A fitted model's guesses for known or invented materials

Formula & Space group & Case & Method & Remark & Result \\
\hline
Cs2NaAlN2 & Ibam & (112) surface, from the bulk band edges & ML-r2SCAN & - & ionization potential 1.90 eV \\
Ba2ZnAsP & Pmmn & at 300 K & ML-r2SCAN+rVV10 & - & isotopically pure lattice thermal conductivity 2.07 W/(m K) \\
amorphous SiO$_{2}$/HfO$_{2}$ gate stack with 75% Po–25% Sr oxide dipole layer & - & - & ML-r2SCAN & a learned potential made the glass; this method failed a lab check; the HfO2 is largely crystalline & threshold shift -0.943 V \\
Mg$_{5}$P$_{8}$ & C2/m & temperature: 300 & ML-r2SCAN+rVV10 & - & mean lattice thermal conductivity with one isotope of each element at 300 K by the Boltzmann equation in r2SCAN 5.2 W/(m K) \\
InGa$_{2}$Al$_{2}$ & C2/m & - & ML-r2SCAN & - & energy of formation 0.10 eV per atom \\
a-Al$_{9}$As$_{17}$Sb$_{42}$Se$_{32}$ & - & - & ML-r2SCAN+D3 & a learned potential made the glass & estimated gap without tail states 1.24 eV \\
TiTa2 & P-3m1 & (10-10) surface & ML-r2SCAN+rVV10 & - & work function 3.88 eV \\
Hf3Ti9N4 & P4/m & (120) surface & ML-r2SCAN & - & surface energy 2.28 J/m² \\
scheelite-type CaWO$_{4}$ (112)/cubic CdTe (110) & - & - & ML-r2SCAN+rVV10 & this method failed a lab check & work of separation 0.37 J/m² \\
Rb$_{5}$Na$_{3}$H$_{8}$ & R$\bar{3}$m & - & ML-r2SCAN+rVV10 & - & mean electron mass 0.53 electron masses \\
LiLaMg$_{2}$(110) slab & F$\bar{4}$3m & - & an ML model of the study of adsorption in HSE06 (starting from r2SCAN's structures) & - & adsorption energy of CH3 by HSE06 0.10 eV \\
a-In$_{21}$Se$_{9}$S$_{70}$ & - & - & ML-r2SCAN+rVV10 & a learned potential made the glass & Young's modulus 22.3 GPa \\
V$_{3}$Ge on AlGaSb$_{2}$ (001) & - & - & ML-r2SCAN with HSE06 band edges & this method failed a lab check & electron barrier 0.59 eV \\
Ba$_{2}$RhIr & P1 & - & ML-r2SCAN+rVV10 & - & plasma frequency 2.02 eV \\
NaMo$_{3}$O$_{4}$(PO$_{4}$)$_{3}$ & P$\bar{1}$ & - & ML-r2SCAN+U & - & mean electron mass 7.6 electron masses \\
RbInTe2P2S2 & P21 & - & ML-HSE06, on the structure from r2SCAN+rVV10 & - & electronic permittivity in HSE06 6.06 \\
C$_{18}$H$_{48}$GeSi$_{3}$Sn(10$\bar{1}$4) slab & R3 & - & ML-r2SCAN+rVV10 & - & surface energy 0.15 J/m² \\
Bi$_{4}$GaTe$_{7}$ & Cm & - & ML-r2SCAN+rVV10 & - & bulk modulus 28.8 GPa \\
SrEr2Se4 & Pnma & - & ML-r2SCAN & - & electronic permittivity by r2SCAN 6.19 \\
a-Ge$_{17}$As$_{50}$Te$_{33}$ & - & - & ML-r2SCAN+rVV10 & a learned potential made the glass & Young's modulus 25.0 GPa \\
CaMg(AsS4)F & C2/c & Te on As's site & ML-HSE06 & further charges may be stable & transition level above valence band (0/-1) 2.31 eV \\
BaAl$_{4}$O$_{7}$ & Pmn2$_{1}$ & Al-site Fe & ML-r2SCAN with HSE06 band edges & further charges may be stable & transition level above valence band (0/-1) 4.47 eV \\
In$_{3}$AlN$_{4}$ & Cm & In-site Mg & ML-HSE06 & further charges may be stable & transition level above valence band (0/-1) 0.13 eV \\
Ga4TiO8 & C2/m & - & ML-r2SCAN & without LO-TO splitting & top optical phonon 800 cm⁻¹ \\
SrCd$_{3}$Ti$_{4}$O$_{12}$ & R$\bar{3}$ & - & ML-r2SCAN & - & electronic permittivity by r2SCAN 5.72 \\
crystalline W3Mo on amorphous ZrO2 & - & - & ML-r2SCAN & a learned potential made the glass & unrelaxed work of separation 2.93 J/m² \\
cubic ZrN (100) contact to orthorhombic TcP$_{3}$ (100) & - & - & ML-r2SCAN+rVV10 with HSE06 band edges & this method failed a lab check & electron barrier 0.33 eV \\
Ba$_{2}$Cu$_{7}$(AsO$_{4}$)$_{6}$ & P$\bar{1}$ & - & ML-r2SCAN & - & hole mass 12.4 m_e \\
a-Ge$_{39}$As$_{19}$Te$_{42}$ & - & - & ML-r2SCAN+D3 & a learned potential made the glass & formation energy 0.08 eV/atom \\
Cs$_{3}$Ag$_{3}$W$_{2}$O$_{6}$F$_{6}$ & R$\bar{3}$ & O monovacancy & ML-r2SCAN with HSE06 band edges & further charges may be stable & transition level above valence band (0/-1) 3.05 eV \\
Cu$_{2}$WO$_{4}$ & P$\bar{1}$ & H in an interstitial position & ML-r2SCAN with HSE06 band edges & further charges may be stable & transition level above valence band (+1/0) 1.31 eV \\
a-HfO$_{2}$–Mg$_{3}$Ga interface & - & - & ML-r2SCAN & a learned potential made the glass; this method failed a lab check & effective work function 3.28 eV \\